Rough figures, taken from calculations and perturbed at random.

Question: For HoHg (110) grown on CoSi (110), what is the work of separation (WoS) in approximate r²SCAN+rVV10? Answer: 2.73 J m⁻².
This section concerns hexagonal MoS2 (0001) grown on BeO (0001)A, whose work of separation (WoS) in approximate r²SCAN+rVV10 is 0.35 J m⁻².
Applied to Y2C3 (100) grown on Pd (100), approximate r²SCAN+rVV10 gives the work of separation (WoS) as 3.5 J m⁻².
The short answer is that the approximate r²SCAN+rVV10 work of separation (WoS) for fcc Co (100) grown on SrRuO3 (010) is about 3.82 J m⁻².
This section concerns Cu3Au (111) on NiSi2 (110), whose interfacial cleavage energy in approximate r²SCAN+rVV10 is about 2.63 J m⁻².
Approximate r²SCAN+rVV10 work of separation (WoS) for TiSi2 (010) [Cmcm] grown on tetragonal HfO2 (001) (remark: this method failed a lab check: work of separation): about 2.60 J m⁻².
Checked the approximate r²SCAN+rVV10 work of separation (WoS) for GeS (001) grown on cubic HfO2 (110) and got 1.09 J m⁻².
Result for Ag (111) grown on K2Se3 (110) (remark: this method failed a lab check: work of separation), approximate r²SCAN+rVV10 level, work of separation (WoS): 0.49 J m⁻².
In this work, the work of separation (WoS) for InSe (0001) [P-6m2] grown on CaO (100) at the approximate r²SCAN+rVV10 level is about 1.0 J m⁻².
